Estimates, from a fitted model

Columns: ML-estimated elastic stiffness constant C11 [GPa]; ML-estimated volume per atom [Å³]
ClGePd$_{2}$, 120 17.44
N2.4C9.6Se [R-3m], 68 13.93
Mo$_{3}$Sb$_{6.6}$Te$_{0.4}$, 180 22.2
Ru$_{0.9}$Rh$_{0.1}$, 546 13.61
C$_{0.58}$Rh$_{0.42}$ [No. 225], 390 10.28
CeCo4As12, 240 17.05
NdCuTiO, 180 16.29
Rb$_{2}$Ba$_{3}$SbF$_{11}$, 67 18.78
SiPd$_{3}$O$_{5}$, 220 11.85
Hf$_{5}$B$_{3}$, 310 15.04
Ba$_{4}$SnAs$_{4}$, 64 33.7
PbCuF$_{6}$, 43 13.83
Sr3Bi2TeO9, 170 15.16
Pd$_{0.88}$Y$_{0.12}$, 210 15.84
V$_{8}$N, 290 12.73
Ag$_{3}$NaCr$_{2}$O$_{8}$, 80 13.86